Machine-learning estimates, not calculations

Formula, Symmetry, System, Theory, Remark, Result
tetragonal SrTiO3, I4/mcm, Sb on Ti's site next to a vacancy of Ti, ML-predicted HSE06, shallow levels aren't counted, (+/3−) charge transition level below the CBM 2.17 eV
β-Si3N4, -, lithium at the silicon position neighboring carbon at the silicon position, ML-predicted HSE06, shallow levels aren't counted, (3−/5−) charge transition level below the CBM 0.42 eV
rutile SnO2, P42/mnm, iodine at the oxygen position neighboring hafnium at the tin position, ML-HSE06, shallow levels aren't counted, (3+/+) charge transition level below the CBM 2.3 eV
HfZrO4, Pc, "chromium interstitial defect neighboring an oxygen vacancy, ordered alloy", estimated HSE06, shallow levels aren't counted, (3+/2+) charge transition level below the CBM 2.49 eV
zinc-blende GaP, F-43m, Cd on Ga's site next to interstitial C, surrogate HSE06, shallow levels aren't counted, (+/0) charge transition level below the CBM 1.76 eV
θ-Al2O3, -, lithium interstitial defect neighboring an aluminum vacancy, ML-HSE06, shallow levels aren't counted, (−/2−) charge transition level below the CBM 4.9 eV
Si, -, native silicon interstitial neighboring an iron interstitial defect, estimated HSE06, shallow levels aren't counted, (0/−) charge transition level below the CBM 0.04 eV
bixbyite In2O3, -, tungsten at the indium position neighboring arsenic at the oxygen position, ML-predicted HSE06, shallow levels aren't counted, (6+/4+) charge transition level below the CBM 1.87 eV
zinc-blende GaAs, F-43m, Te on As's site next to interstitial Co, ML-estimated HSE06, shallow levels aren't counted, (2+/0) charge transition level below the CBM 0.07 eV
wurtzite AlN, P63mc, In on Al's site next to S on N's site, ML-predicted HSE06, shallow levels aren't counted, (+/0) charge transition level below the CBM 0.58 eV
InGaZnO4, P2/m, "As on O's site next to Sn on Ga's site, an ordered alloy", surrogate HSE06, shallow levels aren't counted, (6+/4+) charge transition level below the CBM 2.43 eV
hexagonal BN, -, fluorine interstitial defect neighboring carbon at the boron position, ML-predicted HSE06, shallow levels aren't counted, (0/−) charge transition level below the CBM 0.42 eV
hexagonal La2O3, P-3m1, phosphorus at the lanthanum position neighboring aluminum at the lanthanum position, ML-predicted HSE06, shallow levels aren't counted, (0/2−) charge transition level below the CBM 0.94 eV
monoclinic ZrO2, -, phosphorus at the oxygen position neighboring arsenic at the zirconium position, ML-HSE06, shallow levels aren't counted, (8+/6+) charge transition level below the CBM 4.38 eV
cubic diamond (C), -, oxygen interstitial defect neighboring a substitutional tellurium atom, surrogate HSE06, shallow levels aren't counted, (2+/0) charge transition level below the CBM 3.7 eV
monoclinic HfO2, -, nickel interstitial defect neighboring indium at the hafnium position, surrogate HSE06, shallow levels aren't counted, (2−/3−) charge transition level below the CBM 0.18 eV
MgO, -, zinc at the magnesium position neighboring phosphorus at the magnesium position, ML-estimated HSE06, shallow levels aren't counted, (3+/+) charge transition level below the CBM 3.59 eV